Output of a DFT surrogate:

Within ML-r2SCAN, Ni3Zn3La4Ge6 (space group Imma, orthorhombic) is found to have a Debye temperature T_D of 331 K.
GaSrSi3F17 (space group P-1, triclinic) was studied in ML-r2SCAN, where its Debye temperature T_D equals 395 K.
Pt2Pd2Rh (space group R-3m, rhombohedral) was studied in ML-r2SCAN, where its Debye temperature T_D equals 300 K.
Ga2Au2ZrLa (space group P-6m2, hexagonal) was studied in ML-r2SCAN, where its Debye temperature T_D equals 267 K.
MnLa3S6 (space group Cmc21, orthorhombic) was studied in ML-r²SCAN+rVV10, where its Debye temperature T_D equals 233 K.
Within ML-r2SCAN, Ba3Cu2P4 (space group C2/m) is found to have a Debye temperature T_D of 298 K.
Within ML-r2SCAN, BiLu2Al(BO3)4 (space group C2) is found to have a Debye temperature T_D of 492 K.
GaCuLa (space group P63mc, hexagonal) was studied in ML-r2SCAN, where its Debye temperature T_D equals 223 K.
Within ML-r2SCAN, In3MgSr2 (space group Cm, monoclinic) is found to have a Debye temperature T_D of 239 K.
Within ML-r2SCAN, TaW3B4 (space group Pm) is found to have a Debye temperature T_D of 545 K.
Rh2LaGe2 (space group I4/mmm, tetragonal) was studied in ML-r2SCAN, where its Debye temperature T_D equals 350 K.
Co3NiSr2Ge4 (space group P-4m2, tetragonal) was studied in ML-r2SCAN, where its Debye temperature T_D equals 342 K.
GeTeSe2 (space group P63/mmc, hexagonal) was studied in ML-r2SCAN, where its Debye temperature T_D equals 164 K.
Within ML-r2SCAN, Pt4ZrC2O2 (space group C2/m, monoclinic) is found to have a Debye temperature T_D of 274 K.
Ba3CrPd6 (space group Fm-3m) was studied in ML-r2SCAN, where its Debye temperature T_D equals 183 K.
AlTi6Ag (space group P4/mmm, tetragonal) was studied in ML-r2SCAN, where its Debye temperature T_D equals 417 K.